Machine-learning estimates for real and hypothetical materials (not simulated directly)

Q: What does ML-r²SCAN+D3 give for As-Se-Te glass (28 at.% Se and 19 at.% Te, balance As) (remark: a learned potential made the glass)?
A: The estimated E_g (without band tails) is 1.3 eV.

Q: What does ML-r²SCAN+D3 give for Ge-Se-Sb glass (38 at.% Se and 19 at.% Sb, balance Ge) (remark: a learned potential made the glass)?
A: The estimated E_g (without band tails) is 1.2 eV.